HfFe4P2 in P42/mnm | ML-r2SCAN | αV/3 at 300 K: 10.7 ppm/K
Hg1 Na8 Nb7 O25 Sb1 in R3̄m | ML-r2SCAN | αV/3 at 300 K: 12.4 ppm/K
ordered Cd₀.₂₅Zn₀.₇₅Se in P4̄3m | ML-r2SCAN | αV/3 at 300 K: 7.3 ppm/K
Hg1 S2 Se2 W2 in P6₃/mmc | ML-r²SCAN, quasi-harmonic to first order | mean linear thermal expansion coefficient at 300 K from r2SCAN: 9.7 ppm/K
WSi2O7 in P21 | ML-r²SCAN, quasi-harmonic to first order | mean linear thermal expansion coefficient at 300 K from r2SCAN: 5.8 ppm/K
Ga4 La1 Pd2 Rh1 in R3̄m | ML-r²SCAN, quasi-harmonic to first order | mean linear thermal expansion coefficient at 300 K from r2SCAN: 13.7 ppm/K
N7 S1 Zr8 in Pnnm | ML-r2SCAN | αV/3 at 300 K: 7.1 ppm/K
Al3 As3 B2 Cr1 Sc4 in P4mm | ML-r²SCAN, quasi-harmonic to first order | mean linear thermal expansion coefficient at 300 K from r2SCAN: 11.0 ppm/K
Cu1 Ga1 S2 in I4̄2d | ML-r2SCAN | αV/3 at 300 K: 9.3 ppm/K
B1 Cu3 Pt2 Sn4 in Pmna | ML-r²SCAN, quasi-harmonic to first order | mean linear thermal expansion coefficient at 300 K from r2SCAN: 13.7 ppm/K
Nd3Sc12Cu3HgO in I-4m2 | ML-r²SCAN+rVV10, quasi-harmonic to first order | mean linear thermal expansion coefficient at 300 K from r2SCAN: 10.4 ppm/K
Ca1 Fe2 Ga1 Mn1 O7 in P1̄ | ML-r2SCAN | αV/3 at 300 K: 8.1 ppm/K
Ga1 O3 Y1 in P6₃cm | ML-r²SCAN, quasi-harmonic to first order | mean linear thermal expansion coefficient at 300 K from r2SCAN: 7.3 ppm/K
Zn3SeS2 in Cmm2 | ML-r2SCAN | αV/3 at 300 K: 7.6 ppm/K
Ag2 Y3 in I4/mmm | ML-r²SCAN, quasi-harmonic to first order | mean linear thermal expansion coefficient at 300 K from r2SCAN: 12.5 ppm/K
Co1 Gd1 Re1 in Imma | ML-r²SCAN, quasi-harmonic to first order | mean linear thermal expansion coefficient at 300 K from r2SCAN: 8.4 ppm/K
Th5 Zn3 in P6₃/mcm | ML-r²SCAN, quasi-harmonic to first order | mean linear thermal expansion coefficient at 300 K from r2SCAN: 11.2 ppm/K
Al2 Ca2 O5 in P3̄m1 | ML-r²SCAN, quasi-harmonic to first order | mean linear thermal expansion coefficient at 300 K from r2SCAN: 8.3 ppm/K
Al8 C3 P4 in R3̄m | ML-r2SCAN | αV/3 at 300 K: 4.7 ppm/K
Os1 S3 Sr1 in Fd3̄m | ML-r2SCAN | αV/3 at 300 K: 9.7 ppm/K
Mg2 O4 Sn1 in Pnma | ML-r²SCAN, quasi-harmonic to first order | mean linear thermal expansion coefficient at 300 K from r2SCAN: 11.5 ppm/K
Ba1 Ru1 Sb2 in P3̄m1 | ML-r²SCAN, quasi-harmonic to first order | mean linear thermal expansion coefficient at 300 K from r2SCAN: 11.6 ppm/K
P4 Sr3 Y2 in Pnma | ML-r2SCAN | αV/3 at 300 K: 11.7 ppm/K
Pd2 Ru3 Si5 W5 in P6̄2m | ML-r²SCAN, quasi-harmonic to first order | mean linear thermal expansion coefficient at 300 K from r2SCAN: 6.7 ppm/K